Neural-network predictions (not simulated directly)

interface of SrₓPb₁₋ₓZrO₃ (x = 0.5) with Sr₀.₅Pb₀.₅Zr₀.₂₅Ti₀.₇₅O₃, (001) orientation, at the in-plane lattice constant of PbSnO₃ by an ML model of a dielectric-dependent hybrid+SOC (remark: this method failed a lab check) => electron barrier from Sr₀.₅Pb₀.₅ZrO₃ into Sr₀.₅Pb₀.₅Zr₀.₂₅Ti₀.₇₅O₃ -1.61 eV
AgSbO3/KTaO3 on KSbO3(001) by an ML model of a dielectric-dependent hybrid+SOC (remark: this method failed a lab check) => electron barrier from AgSbO₃ into KTaO₃ 2.01 eV